# Properties predicted by machine learning for known or invented materials (not simulated directly)

KTl7U2O10 (P1) was studied in ML-r2SCAN meta-GGA, where its static dielectric constant equals 21.2.
Within ML-HSE06+SOC, Zn0.5625Cd0.4375Se/Zn0.0625Cd0.5625Mg0.375Se on CdS(110) (remark: this method failed a lab check) is found to have a hole barrier from the first layer into the second of 0.20 eV.
Within ML-r2SCAN meta-GGA, tetragonal RuSn2 (I4/mcm, tetragonal) is found to have a formation energy of -0.09 eV per atom.
Within ML-r2SCAN meta-GGA, the Rh_Sn–Sn_Rh double antisite in hexagonal SmRhSn (P-62c, hexagonal) (charge: 0) is found to have an energy to exchange two nearby atoms of 1.83 eV.
Within ML-r2SCAN on a learned potential's paths, Cr diffusion via vacancies in tetragonal Sc5Cr5P3C2 (I4/mcm, tetragonal) (path: the easiest) is found to have a migration barrier of 2.08 eV.
Within ML-HSE06 hybrid DFT, orthorhombic Rb2AgI5 (Fmmm, orthorhombic) is found to have an estimated band gap of 0.92 eV.
Within an ML model of a learned potential, amorphous Si68Ti19Sr13 oxide is found to have a density of 2.73 g/cm³.
Within an ML model of a calculation of effective masses (r2SCAN on HSE06's structure, without spin-orbit coupling), Na2ZnGeO4 (Pmn21) is found to have a mean hole mass of 5.1 mₑ.